Neural-network predictions for materials that may not exist (not simulated directly):

Crystal  Symmetry  System  Functional  Remark  Result
junction between InGaAs (In content 87.5%) and Cd<sub>0.1875</sub>Mg<sub>0.8125</sub>S<sub>0.125</sub>Se<sub>0.875</sub> grown on InP(001)  -  -  ML-HSE06 + spin-orbit coupling  this method failed a lab check  VBM of In<sub>0.875</sub>Ga<sub>0.125</sub>As relative to Cd<sub>0.1875</sub>Mg<sub>0.8125</sub>S<sub>0.125</sub>Se<sub>0.875</sub> 1.69 eV
Li<sub>3</sub>PSe<sub>4</sub>  Pmn2<sub>1</sub>  As<sub>Se</sub> center  ML-r2SCAN with HSE06 band edges  further charges may be stable  E(−1/0) - E<sub>VBM</sub> 1.58 eV
In<sub>2</sub>AlN<sub>3</sub>  Cmc2<sub>1</sub>  O<sub>N</sub> center  ML-r2SCAN with HSE06 band edges  further charges may be stable  E(0/+1) - E<sub>VBM</sub> 2.05 eV
ScCuS<sub>2</sub>  P2<sub>1</sub>2<sub>1</sub>2<sub>1</sub>  (001) facet, from the bulk band edges  ML-r2SCAN  -  ionization potential (IP) 5.66 eV
Rb<sub>2</sub>O (111) (Fm-3m) on top of TiO<sub>2</sub> (100) (P4<sub>2</sub>/mnm), lattice match 2  -  -  ML-r2SCAN+rVV10 with HSE06 band edges  -  VBM of Rb<sub>2</sub>O relative to TiO<sub>2</sub> 2.36 eV
AgPS<sub>3</sub>  C2/m  Ir<sub>P</sub> center  an ML model of the study of a defect (r2SCAN+rVV10, against HSE06's band edges)  further charges may be stable  defect formation energy at mid-gap under the most favorable growth conditions 1.75 eV
GaAs2Se4  R-3m  -  ML-HSE06  -  estimated electronic band gap 0.00 eV
crystalline Rh on top of a-ZrO<sub>2</sub>, with 4.5 interfacial O atoms per nm²  -  -  ML-r2SCAN  a learned potential made the glass; this method failed a lab check  effective gate work function φ<sub>m</sub>,eff 5.47 eV
R-3m RbSmSe2(10-14) on P-421m BaTe3(001)  -  -  ML-r2SCAN+rVV10 with HSE06 band edges  4f levels left out  VBM of RbSmSe<sub>2</sub> relative to BaTe<sub>3</sub> 0.65 eV
LaAlO<sub>3</sub> (110) (Pm-3m) contacted by TaSb<sub>2</sub> (10-1) (C2/m)  -  -  ML-r2SCAN+rVV10 with HSE06 band edges  this method failed a lab check  Schottky barrier Φ<sub>n</sub> 1.40 eV
largely disordered TiLa on top of a-ZrO<sub>2</sub>  -  -  ML-r2SCAN  a learned potential made the glass; this method failed a lab check  effective gate work function φ<sub>m</sub>,eff 3.51 eV
aluminum containing dissolved manganese at 450 kelvin  -  -  ML-r2SCAN  -  segregation free energy at grain boundaries (ΔF<sub>seg</sub>) -0.10 eV
Ca<sub>7</sub>Nd<sub>8</sub>EuNi<sub>8</sub>O<sub>32</sub>  P2  -  ML-r2SCAN+rVV10  -  rigidity modulus 76 GPa
NbMo<sub>2</sub>  I4/mmm  (101) facet  ML-r2SCAN  -  work function Φ 3.76 eV
Cu (100)/1L WSSe (S side down)  -  -  ML-r2SCAN+rVV10 with HSE06 band edges  this method failed a lab check  Schottky barrier Φ<sub>n</sub> 0.50 eV
junction between AlGaSb (Al content 31.25%) and In<sub>0.5</sub>Al<sub>0.5</sub>As<sub>0.75</sub>P<sub>0.25</sub> grown on In<sub>0.75</sub>Al<sub>0.25</sub>As(001)  -  -  ML-HSE06 + spin-orbit coupling  this method failed a lab check  VBM of Al<sub>0.3125</sub>Ga<sub>0.6875</sub>Sb relative to In<sub>0.5</sub>Al<sub>0.5</sub>As<sub>0.75</sub>P<sub>0.25</sub> 0.88 eV
a-As<sub>0.41</sub>Te<sub>0.34</sub>Ge<sub>0.25</sub>  -  -  ML-r2SCAN+rVV10  a learned potential made the glass  energy of formation ΔE<sub>f</sub> 0.09 eV per atom
CsAlF<sub>4</sub>  P4/mbm  -  ML-r2SCAN  -  effective mass of electrons 0.49 m₀
Na<sub>3</sub>AlHfO<sub>5</sub>  Cm  neutral V<sub>O</sub> center, O-rich  ML-r2SCAN  -  formation energy 6.68 eV
Pt  Pm-3n  isolated Hf impurity  ML-r2SCAN  -  E<sub>sol</sub> relative to the pure solute element -4.53 eV
ClO<sub>2</sub>F  P2<sub>1</sub>2<sub>1</sub>2<sub>1</sub>  -  ML-r2SCAN  -  estimated electronic band gap 3.78 eV
junction between InGaSb (In content 50%) and InAlSb (In content 25%) grown on GaSb(001)  -  -  ML-HSE06 + spin-orbit coupling  this method failed a lab check  VBM of In<sub>0.5</sub>Ga<sub>0.5</sub>Sb relative to In<sub>0.25</sub>Al<sub>0.75</sub>Sb 0.39 eV
KBr (100) (Fm-3m) contacted by NiGe (101) (Pnma)  -  -  ML-r2SCAN+rVV10 with HSE06 band edges  this method failed a lab check  Schottky barrier Φ<sub>n</sub> 2.37 eV
AlAs0.125Sb0.875/In0.375Al0.625P on Al0.8125Ga0.1875As(001)  -  -  ML-HSE06 + spin-orbit coupling  this method failed a lab check  CBM of In<sub>0.375</sub>Al<sub>0.625</sub>P relative to AlAs<sub>0.125</sub>Sb<sub>0.875</sub> 0.05 eV